Estimates, from a fitted model

Columns: ML-estimated band-gap energy [eV]; ML-estimated hardness [GPa]
Cu0.881Ga5.3222Al0.2218Se7.575: 1.96 3.3
Mg0.963V0.107Ga1.94O4: 3.77 13
YZrAgS4: 1.83 2.8
K2Lu2SO7: 6.07 4.2
CsNb3O8: 3.59 6.0
Tl2Se3: 1.08 0.60
Ag0.7Na0.3NbO3: 2.77 6.1
ZnIn4As4Se: 0.67 3.3